Formula & Method & Remark & Result \\
\hline
AlAs0.5625Sb0.4375/GaAs on GaAs(001) & ML-HSE06 + spin-orbit coupling & this method failed a lab check & conduction-band edge of GaAs above that of AlAs$_{0.5625}$Sb$_{0.4375}$ 0.0 eV \\
Hg$_{0.625}$Zn$_{0.375}$Se/In$_{0.5}$Ga$_{0.5}$Sb, pseudomorphic on Hg$_{0.625}$Zn$_{0.375}$Se(110) & ML-HSE06 + spin-orbit coupling & this method failed a lab check & conduction-band edge of In$_{0.5}$Ga$_{0.5}$Sb above that of Hg$_{0.625}$Zn$_{0.375}$Se 1.0 eV \\
In$_{0.5625}$Ga$_{0.4375}$As/In$_{0.5625}$Al$_{0.4375}$As$_{0.625}$P$_{0.375}$, pseudomorphic on InAs(001) & ML-HSE06 + spin-orbit coupling & this method failed a lab check & conduction-band edge of In$_{0.5625}$Al$_{0.4375}$As$_{0.625}$P$_{0.375}$ above that of In$_{0.5625}$Ga$_{0.4375}$As 0.6 eV \\
In0.5625Al0.4375As/In0.0625Al0.9375As on In0.0625Ga0.9375As(001) & ML-HSE06 + spin-orbit coupling & this method failed a lab check & conduction-band edge of In$_{0.0625}$Al$_{0.9375}$As above that of In$_{0.5625}$Al$_{0.4375}$As 0.1 eV \\
AlP$_{0.5}$Sb$_{0.5}$/In$_{0.125}$Al$_{0.875}$As, pseudomorphic on In$_{0.3125}$Al$_{0.6875}$As(001) & ML-HSE06 + spin-orbit coupling & this method failed a lab check & conduction-band edge of In$_{0.125}$Al$_{0.875}$As above that of AlP$_{0.5}$Sb$_{0.5}$ 0.1 eV \\
GaAs$_{0.8125}$P$_{0.1875}$/In$_{0.25}$Al$_{0.5}$Ga$_{0.25}$P, pseudomorphic on GaAs(110) & ML-HSE06 + spin-orbit coupling & this method failed a lab check & conduction-band edge of In$_{0.25}$Al$_{0.5}$Ga$_{0.25}$P above that of GaAs$_{0.8125}$P$_{0.1875}$ 0.1 eV \\
Al0.5Ga0.5Sb/In0.8125Ga0.1875As0.625Sb0.375 on CdS0.625Te0.375(110) & ML-HSE06 + spin-orbit coupling & this method failed a lab check & conduction-band edge of In$_{0.8125}$Ga$_{0.1875}$As$_{0.625}$Sb$_{0.375}$ above that of Al$_{0.5}$Ga$_{0.5}$Sb -1.1 eV \\
CdS$_{0.6875}$Te$_{0.3125}$/GaAs$_{0.5625}$Sb$_{0.4375}$, pseudomorphic on GaSb(001) & ML-HSE06 + spin-orbit coupling & this method failed a lab check & conduction-band edge of GaAs$_{0.5625}$Sb$_{0.4375}$ above that of CdS$_{0.6875}$Te$_{0.3125}$ 0.0 eV \\
GaAs$_{0.125}$P$_{0.625}$Sb$_{0.25}$/AlAs, pseudomorphic on Ge(110) & ML-HSE06 + spin-orbit coupling & this method failed a lab check & conduction-band edge of AlAs above that of GaAs$_{0.125}$P$_{0.625}$Sb$_{0.25}$ -0.2 eV \\
In0.5Ga0.5As0.5Sb0.5/GaP0.0625Sb0.9375 on GaAs(001) & ML-HSE06 + spin-orbit coupling & this method failed a lab check & conduction-band edge of GaP$_{0.0625}$Sb$_{0.9375}$ above that of In$_{0.5}$Ga$_{0.5}$As$_{0.5}$Sb$_{0.5}$ 0.3 eV \\
In0.25Al0.75As/Zn0.1875Mg0.8125S0.625Te0.375 on InAs(001) & ML-HSE06 + spin-orbit coupling & this method failed a lab check & conduction-band edge of Zn$_{0.1875}$Mg$_{0.8125}$S$_{0.625}$Te$_{0.375}$ above that of In$_{0.25}$Al$_{0.75}$As 0.3 eV \\
Al$_{0.375}$Ga$_{0.625}$As/In$_{0.375}$Al$_{0.625}$As$_{0.25}$P$_{0.75}$, pseudomorphic on GaAs(001) & ML-HSE06 + spin-orbit coupling & this method failed a lab check & conduction-band edge of In$_{0.375}$Al$_{0.625}$As$_{0.25}$P$_{0.75}$ above that of Al$_{0.375}$Ga$_{0.625}$As -0.2 eV \\
In$_{0.8125}$Al$_{0.1875}$As$_{0.375}$P$_{0.625}$/Hg$_{0.5}$Mg$_{0.5}$Se, pseudomorphic on InP(110) & ML-HSE06 + spin-orbit coupling & this method failed a lab check & conduction-band edge of Hg$_{0.5}$Mg$_{0.5}$Se above that of In$_{0.8125}$Al$_{0.1875}$As$_{0.375}$P$_{0.625}$ -0.4 eV \\
Cd$_{0.4375}$Mg$_{0.5625}$S$_{0.25}$Se$_{0.75}$/In$_{0.0625}$Al$_{0.9375}$As, pseudomorphic on GaSb(001) & ML-HSE06 + spin-orbit coupling & this method failed a lab check & conduction-band edge of In$_{0.0625}$Al$_{0.9375}$As above that of Cd$_{0.4375}$Mg$_{0.5625}$S$_{0.25}$Se$_{0.75}$ 0.2 eV \\
Zn$_{0.5625}$Cd$_{0.4375}$Se/Zn$_{0.4375}$Cd$_{0.3125}$Mg$_{0.25}$S$_{0.125}$Se$_{0.875}$, pseudomorphic on InP(110) & ML-HSE06 + spin-orbit coupling & this method failed a lab check & conduction-band edge of Zn$_{0.4375}$Cd$_{0.3125}$Mg$_{0.25}$S$_{0.125}$Se$_{0.875}$ above that of Zn$_{0.5625}$Cd$_{0.4375}$Se 0.2 eV \\
Al$_{0.1875}$Ga$_{0.8125}$As$_{0.625}$P$_{0.375}$/AlAs$_{0.625}$Sb$_{0.375}$, pseudomorphic on GaAs(001) & ML-HSE06 + spin-orbit coupling & this method failed a lab check & conduction-band edge of AlAs$_{0.625}$Sb$_{0.375}$ above that of Al$_{0.1875}$Ga$_{0.8125}$As$_{0.625}$P$_{0.375}$ -0.3 eV \\